Properties predicted by machine learning (not calculations):

C24H16F4P2O4 (I4) / ML-r2SCAN+rVV10 / hole effective mass: 8.8 m_e
a-GaGeSe (atomic ratio Ga:Ge:Se = 31:17:52) / ML-r2SCAN+rVV10 (remark: a learned potential made the glass) / mass per unit volume: 4.84 g/cm3
Cs6Cr2O7 (P21/c) / ML-r2SCAN+U, with HSE06's ε∞ / total (electronic + ionic) dielectric constant: 10.6
La4PbO8 (Cmmm), (131) surface plane / ML-r2SCAN+U+rVV10 / ionization potential: 5.52 eV
NaZnAsO4 (P63), (10-10) surface / ML-r2SCAN / surface energy per unit area: 0.72 J/m^2
GdPSe2S2 (P-1), (10-3) surface, from the bulk band edges / ML-r2SCAN+rVV10 / ionization potential: 6.29 eV
K0.5Ag0.5SbO3/SrGeO3 on SrZr0.25Sn0.75O3(001) / an ML model of a dielectric-dependent hybrid + spin-orbit coupling (remark: this method failed a lab check) / VBO (K0.5Ag0.5SbO3 − SrGeO3): 0.15 eV
SrO(100) on a Ge(110) substrate / ML-r2SCAN+rVV10 with HSE06 band edges / VBO (SrO − Ge): -2.59 eV
Y2TiVN5 (Cmc21), (100) surface, from the bulk band edges / ML-HSE06 / ionization potential: 4.40 eV
NaK2Rh3F12 (R-3m) / ML-r2SCAN / me*: 6.1 m_e
lithium hexafluorophosphate (LiPF6) (R-3) / ML-r2SCAN (remark: without LO-TO splitting) / highest optical phonon frequency at Γ: 808 cm-1
Sc/AlGaN2(000-1) interface / ML-r2SCAN with HSE06 band edges (remark: this method failed a lab check) / Schottky barrier to the conduction band: 1.08 eV